Estimates for ideal, clean interfaces

According to ML-estimated r2SCAN+rVV10, R-3m As(0001) on Fd-3m LaPt2(111) has a work of separation W_sep of 1.68 J m⁻².
According to ML-estimated r2SCAN+rVV10, orthorhombic Co₂Si(101)/rhombohedral Bi₂Te₂S(0001) (remark: this method failed a lab check: work of separation) has a work of separation W_sep of 1.43 J m⁻².
At the ML-estimated r2SCAN+rVV10 level, P-3m1 PtSe2(0001) on I4/mmm TaNi2(110) shows a work of separation W_sep of 1.89 J m⁻².
At the ML-estimated r2SCAN+rVV10 level, rock-salt InTe(111)/orthorhombic ZrPtGe(100) shows a work of separation W_sep of 2.54 J m⁻².
At the ML-estimated r2SCAN+rVV10 level, tetragonal HfSiS(001)/tetragonal Nb₅Si₃(110) shows a work of separation W_sep of 2.19 J m⁻².
According to ML-estimated r2SCAN+rVV10, delafossite PtCoO₂(0001)/orthorhombic Ag₃AsS₄(010) (remark: this method failed a lab check: work of separation) has a work of separation W_sep of 2.99 J m⁻².
According to ML-estimated r2SCAN+rVV10, cubic GeTe(100)/cubic GaSb(100) has a work of separation W_sep of 0.83 J m⁻².
At the ML-estimated r2SCAN+rVV10 level, tetragonal LaCuOSe(102)/tetragonal BaTiO₃(100) shows a work of separation W_sep of 1.5 J m⁻².
According to ML-estimated r2SCAN+rVV10, Fd-3m HfW2(100) on P-42m AgIn5Se8(001) (remark: this method failed a lab check: work of separation) has a work of separation W_sep of 2.93 J m⁻².
At the ML-estimated r2SCAN+rVV10 level, P63/mmc LaSeF(10-14) on F-43m VFeSb(110) shows a work of separation W_sep of 1.74 J m⁻².
At the ML-estimated r2SCAN+rVV10 level, cubic ZnS(111)A/trigonal SnSe₂(0001) shows a work of separation W_sep of 0.27 J m⁻².
At the ML-estimated r2SCAN+rVV10 level, I41/amd Mo2N(100) on R-3m RbPrSe2(0001) (remark: this method failed a lab check: work of separation) shows a work of separation W_sep of 0.45 J m⁻².
At the ML-estimated r2SCAN+rVV10 level, Pm-3m LaMg(111) on Cmcm CaSO4(001) (remark: this method failed a lab check: work of separation) shows a work of separation W_sep of 0.56 J m⁻².
According to ML-estimated r2SCAN+rVV10, bcc Mo(111)/orthorhombic Sc₂Se₃(001) (remark: this method failed a lab check: work of separation) has a work of separation W_sep of 1.92 J m⁻².
At the ML-estimated r2SCAN+rVV10 level, hexagonal V₂AlC(10-10)/cubic SrSe(100) (remark: this method failed a lab check: work of separation) shows a work of separation W_sep of 0.39 J m⁻².
According to ML-estimated r2SCAN+rVV10, P63/mmc Ti2AlC(0001) on F-43m AgI(111)B (remark: this method failed a lab check: work of separation) has a work of separation W_sep of 2.58 J m⁻².